Values estimated by a neural network (not simulated directly):

Calculations on Mg2Zr3Cu9P7 (C2/m, no. 12) with ML-r²SCAN+rVV10 yield a bandwidth of hyperbolic dispersion of 0.000 eV.
Calculations on NaPt2As2 (I4/mmm, no. 139) with ML-DFT (r2SCAN) yield a bandwidth of hyperbolic dispersion of 0.001 eV.
Calculations on Y2Ru2Zn (C2/c, no. 15) with ML-DFT (r2SCAN) yield a bandwidth of hyperbolic dispersion of 0.000 eV.
Calculations on Mn4Sb3Pt (Pmmm, no. 47) with ML-DFT (r2SCAN) yield a bandwidth of hyperbolic dispersion of 0.000 eV.
With ML-r²SCAN+rVV10, we obtain for Zr2NAsTe2 (P-4m2) a bandwidth of hyperbolic dispersion of 0.659 eV.
With ML-DFT (r2SCAN), we obtain for Sc3Zn3GeAs2 (P-62m, no. 189) a bandwidth of hyperbolic dispersion of 0.000 eV.
With ML-DFT (r2SCAN), we obtain for Ca4CoB2Ir3 (Pmmn, no. 59) a bandwidth of hyperbolic dispersion of 0.000 eV.
With ML-DFT (r2SCAN), we obtain for Fe4PGa3 (Pm, no. 6) a bandwidth of hyperbolic dispersion of 0.000 eV.
Calculations on Ni2HfSe3 (P21/m, no. 11) with ML-r²SCAN+rVV10 yield a bandwidth of hyperbolic dispersion of 0.005 eV.
Calculations on Nb2Ni3Ir3 (Pmmm) with ML-DFT (r2SCAN) yield a bandwidth of hyperbolic dispersion of 0.000 eV.
Calculations on MgGaCo15Pt (P42/m, no. 84) with ML-DFT (r2SCAN) yield a bandwidth of hyperbolic dispersion of 0.000 eV.
With ML-DFT (r2SCAN), we obtain for Sc2Zn2AgPt (Pnma) a bandwidth of hyperbolic dispersion of 0.000 eV.